Estimated by a model fitted to DFT

| compound | symmetry | case | method | remark | result |
|---|---|---|---|---|---|
| diamond cubic Si | - | palladium substitutional neighboring a vanadium interstitial defect | ML-predicted DFT-HSE06 | - | binding energy (positive if they attract) (Pd_Si(-1) + vanadium_i(+1) → Pd_Si–vanadium_i(0)) 1.47 eV |
| anatase TiO2 | I41/amd | S on O's site next to a vacancy of Ti | estimated DFT-HSE06 | shallow levels aren't counted | transition level above valence band (+6/+4) 1.14 eV |